Ge6B6TeN (No. 51), (102) surface
functional: ML-PBEsol
E_surf: 1.32 J/m^2